| compound | functional | density [g/cm³] |
|---|---|---|
| amorphous gallium-germanium-arsenic-tellurium-sulfur (5 at.% Ga, 28 at.% Ge, 6 at.% As, 24 at.% Te and 37 at.% S) | an ML model of a learned potential | 4.04 |
| amorphous Al40Si37La23 oxide | an ML model of a learned potential | 3.56 |
| amorphous germanium-arsenic-selenium (34 at.% Ge, 10 at.% As and 56 at.% Se) | an ML model of a learned potential | 4.35 |
| a-Ta-Al-Si-O (cation ratio Ta:Al:Si = 65:24:11) | an ML model of a learned potential | 5.51 |
| amorphous gallium-silicon-tellurium-selenium (10 at.% Ga, 6 at.% Si, 26 at.% Te and 58 at.% Se) | an ML model of a learned potential | 4.57 |
| a-Si20Y19.2O44.3N16.4 | an ML model of a learned potential | 4.06 |
| amorphous As57Sr27La10Ti6 oxide | an ML model of a learned potential | 4.26 |
| a-Y-Si-Ba-Sc-O (cation ratio Y:Si:Ba:Sc = 41:32:17:10) | an ML model of a learned potential | 4.27 |
| a-Si-Ta-La-O (cation ratio Si:Ta:La = 75:18:7) | an ML model of a learned potential | 3.35 |
| amorphous germanium-sulfur (18 at.% Ge and 82 at.% S) | an ML model of a learned potential | 2.22 |
| amorphous aluminum-germanium-selenium (13 at.% Al, 32 at.% Ge and 55 at.% Se) | an ML model of a learned potential | 4.37 |
| amorphous Ge35O32Te33 | an ML model of a learned potential | 4.59 |
| amorphous Si61Al30Ti9 oxide | an ML model of a learned potential | 2.38 |
| amorphous Si48La27Al25 oxynitride with 40% N | an ML model of a learned potential | 4.05 |
| amorphous germanium-silicon-selenium (34 at.% Ge, 9 at.% Si and 57 at.% Se) | an ML model of a learned potential | 4.23 |
| amorphous Mg/Y-doped SiO2 (14 cation % Mg and 10 cation % Y) | an ML model of a learned potential | 2.57 |